Neither calculated nor measured, every value below is a machine-learned model's estimate of what the named method would find. Some random noise has been added.

In the ML-estimated r2SCAN description of Ag(111) in contact with IrO2(100) (rutile structure) across an interface containing C at 9.9 atoms per nm² (remark: not checked against measurements), the relaxed film-substrate work of separation is about 0.0 J/m².
ML-estimated r2SCAN predicts the interfacial work of separation (both surfaces relaxed, impurity retained by the one that binds it more strongly) for the Y(0001)/polar orthorhombic hafnia-type HfO2(210) interface after the addition of 9.6e14 atoms/cm² of H (remark: not checked against measurements) to be about 2.3 J/m2.
Here the work of separation (relaxed, with the impurity staying on whichever surface gives the lower energy) for an interface holding Cr at 9.7 atoms per nm² between Ru(0001) and SrO(001) (rock salt structure) (remark: this method failed a lab check: a work of adhesion's change between two substrates) is given by ML-estimated r2SCAN+rVV10 as 2.11 J/m2.
The ML-estimated r2SCAN result for the work of separation (relaxed separated slabs minus the joined interface, per unit area, with the impurity on its preferred side) of an interface holding C at a dose of 4.5e14 cm^-2 between Sr(001) and Ti-ended TiB2(0001) (aluminium diboride structure) (remark: not checked against measurements) is about 2.1 J/m2.
The work of separation after relaxation obtained with ML-estimated r2SCAN+rVV10 for TiN(001) deposited over N impurities at 1.2e15 cm⁻² on rutile-type OsO2(110) (remark: this method has passed no lab check, and failed one on pairs that react) is 0.4 J/m².
Density functional theory with ML-estimated r2SCAN puts the film-substrate work of separation (including relaxation, with the impurity remaining on the surface where it is more stable) for Pt(001) on delafossite-type PtCoO2(11-20) with O at a dose of 3.5e14 cm^-2 where the two meet (remark: not checked against measurements) at 2.00 J/m².
Modelling the In(101)/ZrO2(111) (baddeleyite structure) junction incorporating 1.3e15 atoms/cm² of B (remark: this method failed a lab check: a work of adhesion's change between two substrates) with ML-estimated r2SCAN+rVV10, one finds that the relaxed separation work (lower of the values for leaving the impurity on the film or on the substrate) is 0.96 J/m².
[ML-estimated r2SCAN+rVV10] The interfacial work of separation for Be(0001) in contact with MgF2(101) (rutile structure) across an interface containing 6.9e14 atoms/cm² of Mg (remark: this method failed a lab check: a work of adhesion's change between two substrates) is 1.0 J/m2.
According to ML-estimated r2SCAN+rVV10, the relaxed separation work for Au(111) on baryte-type BaSO4(100) with Mg impurities at 1.1e15 cm⁻² where the two meet (remark: this method failed a lab check: a work of adhesion's change between two substrates) equals 0.59 J/m².
The ML-estimated r2SCAN+rVV10 value of the relaxed adhesion energy (work per area to split the interface, minimized over which surface keeps the impurity) for Ta(110) in contact with corundum-type Al2O3(11-20) across an interface containing 12.6 atoms of O per square nanometre (remark: this method failed a lab check: a work of adhesion's change between two substrates) is 2.3 J/m2.
The value we adopt for the ML-estimated r2SCAN+rVV10 impurity-modified work of separation of the Bi(0001)/Ta2C(01-12) (anti-CdI2 structure) stack with H impurities at 5.9e14 cm⁻² between the layers (remark: this method has passed no lab check, and failed one on pairs that react) is 1.0 J/m2.
For the relaxed separation work (lower of the values for leaving the impurity on the film or on the substrate) of Pt(111) deposited over 9.0 atoms/nm² of N on tetragonal zirconia-type ZrO2(001) (remark: not checked against measurements), ML-estimated r2SCAN yields about 0.2 J/m2.
What does ML-estimated r2SCAN+rVV10 give for the relaxed work of separation of SrHfO3(001) (orthorhombic perovskite structure) covered first with O at 0.19 monolayer coverage and then with RuAl(110) (remark: this method failed a lab check: a work of adhesion's change between two substrates)? 1.3 J/m2.
The ML-estimated r2SCAN data give the relaxed separation work for ZrSiO4(100) (zircon structure) coated with Rh(111), with an amount of Al equivalent to 1/2 ML at the boundary (remark: not checked against measurements) as about 1.2 J/m2.
ML-estimated r2SCAN puts the separation energy per unit area (after relaxation, impurity kept on the side that minimizes the energy) for Al3Sc(111) on C54-type TiSi2(111) with 1.0e15 S atoms per square centimetre where the two meet (remark: not checked against measurements) at 1.16 J/m2.
For the Ir(001)-on-TiO2-ended BaTiO3(001) (cubic perovskite structure) interface carrying an amount of S equivalent to 3/4 ML (remark: not checked against measurements), we find the ML-estimated r2SCAN separation energy per unit area (after relaxation, impurity kept on the side that minimizes the energy) to be 0.08 J/m².
ML-estimated r2SCAN | an interface holding 1.1e15 atoms/cm² of Cl between Pt3Sn(111) and rock salt-type TiC(001) (remark: not checked against measurements) | work of separation after relaxation | about 0.3 J/m²
With ML-estimated r2SCAN+rVV10, the relaxed work of separation for the Cu(111)/ZrO2-ended BaZrO3(001) (cubic perovskite structure) junction incorporating S at an areal density of 11.4 nm^-2 (remark: this method failed a lab check: a work of adhesion's change between two substrates) is 0.4 J/m2.
